{"formula": "Ba8Sb2Zn3", "sg": "C2/m", "xc": "ML-r²SCAN+rVV10", "ρλ product along the least favorable axis [×10⁻¹⁶ Ω m²]": 132}